Approximate values from a learned model for materials that may not exist (not simulated directly):

[ML-DFT-r2SCAN] cubic ScCo2Al [Fm-3m]: formation energy per atom = -0.4 eV per atom
[ML-DFT-r2SCAN] tetragonal LaCoSn [P4/nmm]: formation energy per atom = -0.4 eV per atom
[ML-r2SCAN+rVV10] monoclinic Na2CuAsS4 [Pc]: formation energy per atom = -0.7 eV per atom
[ML-DFT-r2SCAN] Y3Au12F [P4/mmm]: formation energy per atom = -0.7 eV per atom
[ML-DFT-HSE06] SrMgCo(PO4)2 [P-1]: formation energy per atom = -2.6 eV per atom
[ML-r2SCAN+rVV10] orthorhombic HgCdSbBr [Pmma]: formation energy per atom = -0.3 eV per atom
[ML-DFT-HSE06] Sr4Cr6O13 [Iba2]: formation energy per atom = -2.5 eV per atom
[ML-DFT-r2SCAN] tetragonal Nb2V2FeCoTc2 [P4/nmm]: formation energy per atom = -0.2 eV per atom
[ML-DFT-r2SCAN] rhombohedral Y4NiPt2 [R-3m]: formation energy per atom = -0.9 eV per atom
[ML-vdW-DF3-opt2] monoclinic C3H10N9NaO5 [Pc]: formation energy per atom = -0.4 eV per atom
[ML-DFT-r2SCAN] trigonal Rb2Nb2C19 [P3m1]: formation energy per atom = 0.0 eV per atom
[ML-r2SCAN+rVV10] triclinic Ca4Y6N15 [P-1]: formation energy per atom = -1.2 eV per atom
[ML-DFT-r2SCAN] tetragonal Y5NiIr4 [P4/mmm]: formation energy per atom = -0.8 eV per atom
[ML-DFT-r2SCAN] tetragonal Ni2BeAl [P4/mmm]: formation energy per atom = -0.5 eV per atom
[ML-DFT-r2SCAN] Y3Mn2Co3NiGe6 [I-4m2]: formation energy per atom = -0.6 eV per atom
[ML-DFT-r2SCAN] K9Ca3MgCu3Cl20 [P21]: formation energy per atom = -2.1 eV per atom